Machine-learning estimates, not calculations

formula	method	remark	result
rock-salt CdO(100) on trigonal CaMg2Bi2(0001)	ML-r2SCAN+rVV10	-	work of interfacial separation 1.31 J m-2
cubic YPt3(111) on tetragonal Ba2Nb5O9(001)	ML-r2SCAN+rVV10	-	work of interfacial separation 1.82 J m-2
C40 NbGe2(10-10) on cubic Rb2SnCl6(110)	ML-r2SCAN+rVV10	this method failed a lab check: work of separation	work of interfacial separation 1.2 J m-2
P4/mmm MnPt(110) on Im-3m Ta(110)	ML-r2SCAN+rVV10	-	work of interfacial separation 4.71 J m-2
I4/mmm In(101) on P-3m1 ZrTe2(0001)	ML-r2SCAN+rVV10	-	work of interfacial separation 0.51 J m-2
W(110) bonded to Ta-terminated Ta2B(001) (CuAl2 type)	ML-r2SCAN+rVV10	this method has passed no lab check, and failed one on pairs that react	work of separation (WoS) 5.88 J m-2
Au(111) bonded to Si2N2O(010) (sinoite type)	ML-r2SCAN+rVV10	this method failed its lab check	work of separation (WoS) 1.23 J m-2
hexagonal VB2(10-12) on tetragonal CdSnAs2(110)	ML-r2SCAN+rVV10	this method failed a lab check: work of separation	work of interfacial separation 2.34 J m-2
R-3m SrSn2As2(0001) on Pm-3n V3Si(110)	ML-r2SCAN+rVV10	-	work of interfacial separation 2.6 J m-2
P63/mmc Be(0001) on P63/mmc Nb2AlC(0001)	ML-r2SCAN+rVV10	-	work of interfacial separation 4.58 J m-2
cubic TaC(100) on monoclinic Sc2Si2O7(010)	ML-r2SCAN+rVV10	this method failed a lab check: work of separation	work of interfacial separation 1.45 J m-2
Fm-3m NbC(100) on P42/mnm GeO2(100)	ML-r2SCAN+rVV10	this method failed a lab check: work of separation	work of interfacial separation 1.3 J m-2
tetragonal TiSb2(112) on palmierite-type Ba3P2O8(0001)	ML-r2SCAN+rVV10	this method failed a lab check: work of separation	work of interfacial separation 0.7 J m-2
MAX-phase V2GaC(0001) on hexagonal Be(0001)	ML-r2SCAN+rVV10	-	work of interfacial separation 4.46 J m-2
rock-salt LaBi(100) on MAX-phase Ti2AlN(10-10)	ML-r2SCAN+rVV10	-	work of interfacial separation 1.15 J m-2
cubic C(110) on trigonal SnS2(0001)	ML-r2SCAN+rVV10	-	work of interfacial separation 0.65 J m-2
hexagonal Ta2GaC(0001) on hexagonal NbN(10-10)	ML-r2SCAN+rVV10	-	work of interfacial separation 4.29 J m-2
tetragonal PdHg(110) on hexagonal MoS2(0001)	ML-r2SCAN+rVV10	this method failed a lab check: work of separation	work of interfacial separation 0.55 J m-2
tetragonal Zr9S2(001) on cubic SrTe(100)	ML-r2SCAN+rVV10	this method failed a lab check: work of separation	work of interfacial separation 1.09 J m-2
hexagonal Ti2GaC(0001) on antifluorite K2S(111)	ML-r2SCAN+rVV10	this method failed a lab check: work of separation	work of interfacial separation 0.42 J m-2
Nb(110) bonded to BiOCl(001) (matlockite type)	ML-r2SCAN+rVV10	this method failed a lab check: a work of adhesion's change between two substrates	work of separation (WoS) 1.2 J m-2
P63/mmc Mg(0001) on P63/m Si3N4(10-10)	ML-r2SCAN+rVV10	this method failed a lab check: work of separation	work of interfacial separation 2.35 J m-2
P63/mmc Zr(10-11) on I4/mcm Ta2Ni(110)	ML-r2SCAN+rVV10	-	work of interfacial separation 4.45 J m-2
hexagonal Hf(10-11) on orthorhombic Ta5B6(010)	ML-r2SCAN+rVV10	-	work of interfacial separation 5.37 J m-2
I4/mcm TiSb2(101) on I-42m V3S(110)	ML-r2SCAN+rVV10	-	work of interfacial separation 2.3 J m-2
chalcopyrite ZnSnSb2(110) on orthorhombic CsCuO(110)	ML-r2SCAN+rVV10	-	work of interfacial separation 0.38 J m-2
hexagonal PtSn(10-11) on Heusler Co2MnSn(100)	ML-r2SCAN+rVV10	-	work of interfacial separation 3.68 J m-2
monoclinic ScNbO4(110) on monoclinic ZrS3(001)	ML-r2SCAN+rVV10	-	work of interfacial separation 0.38 J m-2
cubic TiN(100) on tetragonal MnPd(001)	ML-r2SCAN+rVV10	-	work of interfacial separation 2.35 J m-2
cubic CdTe(110) on orthorhombic GeSe(100)	ML-r2SCAN+rVV10	-	work of interfacial separation 0.27 J m-2
Im-3m Li(100) on P63/mmc SrCuAs(10-12)	ML-r2SCAN+rVV10	this method failed a lab check: work of separation	work of interfacial separation 1.08 J m-2
cubic Laves phase PrPt2(111) on C40 NbGe2(0001)	ML-r2SCAN+rVV10	-	work of interfacial separation 3.09 J m-2